MnTe2 (P-3m1) was studied in ML-r2SCAN+U+rVV10, where its E_f equals -0.38 eV/atom.
rhombohedral Ho2Te2Zn15 (#166) was studied in ML-r2SCAN meta-GGA, where its plasma frequency ωp equals 3.68 eV.
Within ML-r2SCAN+rVV10, amorphous La71Hf19Si10 oxide (remark: a learned potential made the glass) is found to have a mass density (ρ) of 6.54 g/cc.
Within ML-r2SCAN meta-GGA, monoclinic GaLaO3 (#12) is found to have an optical dielectric constant calculated with r2SCAN of 4.06.
Within ML-r2SCAN meta-GGA, amorphous In0.65Ge0.26Ga0.09O1.63 (remark: a learned potential made the glass) is found to have a static relative permittivity εr of 13.8.
Within ML-r2SCAN+rVV10, orthorhombic GaI4In(001) (#52) is found to have an ionisation energy of 6.22 eV.
Within ML-r2SCAN meta-GGA, a film of largely disordered RhNb on ZrO2, with 4.5 interfacial O atoms per nm² (remark: a learned potential made the glass; this method failed a lab check) is found to have an EWF of 4.17 eV.
cubic CrZn7(110) (#225) was studied in ML-r2SCAN meta-GGA, where its surface energy equals 1.11 J m⁻².
NaC7Zn3 (P6/m) was studied in ML-r2SCAN+rVV10, where its B0 equals 102 GPa.
Within ML-r2SCAN meta-GGA, a neutral vacant Zn site in hexagonal CaRh3Zn2 (#191) (in the zinc-rich limit) is found to have an energy of formation of 2.16 eV.
Va_{Lu} migration in monoclinic Hf3Lu8Se18 (#8) (ion charge: 1, path: the easiest) was studied in ML-HSE06 on a learned potential's paths, where its activation energy for migration equals 1.27 eV.
Within ML-HSE06 hybrid DFT, triclinic Al17LuO36Sc6 (#1) is found to have a predicted energy band gap of 6.51 eV.
tetragonal Ca5P2Si (#140) was studied in ML-r2SCAN meta-GGA, where its shear modulus equals 33.4 GPa.
Within ML-r2SCAN+rVV10, orthorhombic C4H11Br2N (#62) is found to have a CBM effective mass of 1.54 mₑ.
hexagonal BCaPd2 (#180) was studied in ML-r2SCAN meta-GGA, where its predicted energy band gap equals 0.00 eV.
I4/mmm Sr4As2O(001) on Amm2 KNbO3(010) was studied in ML-r2SCAN+rVV10 with HSE06 band edges, where its band offset VBM(film) − VBM(substrate) equals 3.18 eV.
Within ML-r2SCAN meta-GGA, Ta3Y on amorphous Al2O3 (remark: a learned potential made the glass; this method failed a lab check) is found to have an EWF of 3.45 eV.
Within ML-r2SCAN meta-GGA, tetragonal CrNiP2Sr (#119) is found to have an E_f of -0.88 eV/atom.
amorphous Co41B36Ti23 oxide was studied in ML-r2SCAN+rVV10 (remark: a learned potential made the glass), where its mass density (ρ) equals 3.75 g/cc.
trigonal In3Mn2Ni44Pt23 (#164) was studied in ML-r2SCAN meta-GGA, where its plasma frequency ωp equals 4.19 eV.
hexagonal Al3Au2Sr(10-10) (#191) was studied in an ML model of the study of adsorption in HSE06+D4 (starting from r2SCAN's structures), where its energy change on hydrogen adsorption using the HSE06 hybrid functional with Grimme's D4 dispersion equals -0.58 eV.
Fe0.42Co0.38B0.2 glass was studied in ML-r2SCAN meta-GGA (remark: a learned potential made the glass), where its mass density (ρ) equals 7.81 g/cc.
B solute in Au at 450 K was studied in ML-r2SCAN meta-GGA, where its grain boundary segregation free energy equals -0.28 eV.
amorphous Ge0.49Te0.33Sb0.18 was studied in ML-r2SCAN+rVV10 (remark: a learned potential made the glass), where its mass density (ρ) equals 5.59 g/cc.
Within an ML model of the study of a defect (r2SCAN+rVV10, against HSE06's band edges), Pd substituting for Ag in orthorhombic Ag3PS4 (#31) (remark: further charges may be stable) is found to have an energy of formation of the defect with the Fermi energy at the gap centre, in the growth limit that favours it of 0.98 eV.
Within ML-HSE06 hybrid DFT, amorphous Ti0.5Si0.36Sc0.14O1.93 (remark: a learned potential made the glass) is found to have a predicted energy gap including band tails of 4.31 eV.
Within ML-r2SCAN meta-GGA, the (010) surface of CsRuIr2As3 (C2/m) is found to have a surface energy of 0.28 J m⁻².
Within ML-HSEsol, BaSi26Te27 (Fm-3m) is found to have a predicted energy band gap of 0.16 eV.
Within ML-r2SCAN meta-GGA, tetragonal Pt6TaY(101) (#123) is found to have a vacuum work function of 4.51 eV.
monoclinic AsCl6OP (#4) was studied in ML-r2SCAN+rVV10, where its shear modulus equals 5.1 GPa.
Within an ML model of a dielectric-dependent hybrid+SOC, Pb0.5Sr0.5HfO3/CaSnO3, strained to K0.5Na0.5TaO3 (001) (remark: this method failed a lab check) is found to have a band offset VBM(first layer) − VBM(second layer) of 1.60 eV.
Within ML-r2SCAN meta-GGA, Li2Cr3SnS8 (R-3m) (at 300 K) is found to have a phonon thermal conductivity of the isotopically pure crystal of 10.1 W m-1 K-1.